{"compound": "Y3Ni19B10", "space_group": "C2/m", "method": "ML-r2SCAN", "remark": "without LO-TO splitting", "highest-frequency Γ mode without LO–TO splitting [1/cm]": 663}
{"compound": "Sr3GaSb3", "space_group": "Cmce", "method": "ML-r²SCAN+rVV10", "remark": "without LO-TO splitting", "highest-frequency Γ mode without LO–TO splitting [1/cm]": 207}
{"compound": "RbCO2S5", "space_group": "Cc", "method": "ML-r²SCAN+rVV10", "remark": "without LO-TO splitting", "highest-frequency Γ mode without LO–TO splitting [1/cm]": 1348}
{"compound": "K2PbP4O12", "space_group": "I-4", "method": "ML-PBE0", "remark": "without LO-TO splitting", "highest-frequency Γ mode without LO–TO splitting [1/cm]": 1263}
{"compound": "BaMg3O4", "space_group": "P4/nmm", "method": "ML-r2SCAN", "remark": "without LO-TO splitting", "highest-frequency Γ mode without LO–TO splitting [1/cm]": 654}
{"compound": "TlPu2F8", "space_group": "C2/m", "method": "ML-r²SCAN+U", "remark": "without LO-TO splitting", "highest-frequency Γ mode without LO–TO splitting [1/cm]": 447}
{"compound": "CaTiMoO6", "space_group": "P-421m", "method": "ML-r²SCANh", "remark": "without LO-TO splitting", "highest-frequency Γ mode without LO–TO splitting [1/cm]": 885}
{"compound": "NpWO6", "space_group": "P3221", "method": "ML-r²SCAN+U", "remark": "without LO-TO splitting", "highest-frequency Γ mode without LO–TO splitting [1/cm]": 982}